Estimated by a model fitted to DFT

We ran surrogate r2SCAN+rVV10 on a TaN(10-10) (P-6m2)/CaZrO3(010) junction (remark: this method failed a lab check: work of separation) and found that its work of separation is 1.8 J/m^2.

We ran surrogate r2SCAN+rVV10 on a LaZn(110)/Hf2Ge(112) junction and found that its work of separation is 2.6 J/m^2.

When a Ni2In3(01-11)/hexagonal La(0001) junction is calculated with surrogate r2SCAN+rVV10, the work of separation is 2.4 J/m^2.

When a Ta3Al2C(110)/MgTe2(110) junction is calculated with surrogate r2SCAN+rVV10 (remark: this method failed a lab check: work of separation), the work of separation is 2.3 J/m^2.

We ran surrogate r2SCAN+rVV10 on an InAs(111)A/Sb2Te2Se(0001) junction and found that its work of separation is 0.3 J/m^2.

When a CoSi(111)/GdTaO4(010) junction is calculated with surrogate r2SCAN+rVV10 (remark: this method failed a lab check: work of separation), the work of separation is 1.2 J/m^2.

We ran surrogate r2SCAN+rVV10 on a BaNiF6(11-20)/CaAgP(0001) junction and found that its work of separation is 2.1 J/m^2.

We ran surrogate r2SCAN+rVV10 on a Th(111)/Li2AgSb(110) junction (remark: this method failed a lab check: work of separation) and found that its work of separation is 1.6 J/m^2.

When a NaRhO2(10-14)/AlNbO4(110) junction is calculated with surrogate r2SCAN+rVV10, the work of separation is 1.3 J/m^2.

We ran surrogate r2SCAN+rVV10 on the CuPd(110)/In2O3(0001) (corundum structure) interface (remark: this method failed a lab check: a work of adhesion's change between two substrates) and found that its work of separation is 1.6 J/m^2.

We ran surrogate r2SCAN+rVV10 on an AgInS2(110)/Pb2ZrTiO6(100) [perovskite (110)] junction and found that its work of separation is 0.9 J/m^2.

We ran surrogate r2SCAN+rVV10 on a PdSb2(111)/Nb2GaC(0001) junction and found that its work of separation is 3.4 J/m^2.

We ran surrogate r2SCAN+rVV10 on a TaB(010)/Gd2BiO2(103) junction and found that its work of separation is 2.8 J/m^2.

We ran surrogate r2SCAN+rVV10 on a TmAu(110)/Ni2B(110) junction and found that its work of separation is 3.6 J/m^2.

We ran surrogate r2SCAN+rVV10 on Fm-3m Pt(110) on F-43m TiNiSn(110) (remark: this method failed a lab check: work of separation) and found that its work of separation is 4.4 J/m^2.

When Pm-3m TbZn(100) on Im-3m Ta(100) is calculated with surrogate r2SCAN+rVV10, the work of separation is 3.3 J/m^2.

When R-3m Bi3Se4(0001) on P63/mmc PtSn(10-10) is calculated with surrogate r2SCAN+rVV10, the work of separation is 0.4 J/m^2.

When Cmcm ScGe2(010) on Pm-3m PrMg(110) is calculated with surrogate r2SCAN+rVV10, the work of separation is 2.4 J/m^2.

When a Fe(100)/BAs(110) junction is calculated with surrogate r2SCAN+rVV10 (remark: this method failed a lab check: work of separation), the work of separation is 3.2 J/m^2.

When a CuGaSe2(101)/NbFeSb(110) junction is calculated with surrogate r2SCAN+rVV10, the work of separation is 1.7 J/m^2.

When a Cu2MgSiS4(010)/ZnO(10-10) junction is calculated with surrogate r2SCAN+rVV10, the work of separation is 0.6 J/m^2.

We ran surrogate r2SCAN+rVV10 on P21/m TiS3(001) on R-3m CuAlO2(01-12) and found that its work of separation is 0.4 J/m^2.

When a Mo5Ge3(110)/W5Si3(110) junction is calculated with surrogate r2SCAN+rVV10, the work of separation is 5 J/m^2.

We ran surrogate r2SCAN+rVV10 on a TiRe(100)/AuI(001) junction (remark: this method failed a lab check: work of separation) and found that its work of separation is 1.5 J/m^2.